Estimates from a network trained on simulations for known or invented materials (not simulated directly):

crystal	symmetry	system	theory	remark	estimated energy gap at the surface [eV]
Ti3In2SiTe5S2	C2, No. 5	(001)-oriented surface	ML-r2SCAN+rVV10	-	0.34
NdMoO4Br	P-1	(001) surface	ML-r2SCAN	4f levels left out	2.33
TaNbN2O2	P4_1, No. 76	(100)-oriented surface	ML-r2SCAN	-	1.69
Sr3CoPtO6	R-3c, No. 167	(01-12)-oriented surface	ML-r2SCAN	-	1.54
nickelous oxide	C2/m, No. 12	(111)-oriented surface	ML-r2SCAN+U	-	1.95
Rb2MgBr4	I4/mmm	(001) surface	ML-r2SCAN+rVV10	-	4.54
Mg(IO3)2·H2O	P2_1/c, No. 14	(100)-oriented surface	ML-r2SCAN	-	4.28
TiP2O6	C2/m, No. 12	(001)-oriented surface	ML-r2SCAN+U	-	1.58
SrHf2Ni3P2O13	P2_1/c, No. 14	(101)-oriented surface	ML-r2SCAN+U	-	2.49
DySbSe	Pnma, No. 62	(001)-oriented surface	ML-r2SCAN	4f levels left out	0.32
CdCa4S5	P3m1, No. 156	(11-20)-oriented surface	ML-r2SCAN	-	2.30
SrNa2O2	I4_1/amd, No. 141	(101)-oriented surface	ML-r2SCAN	-	2.13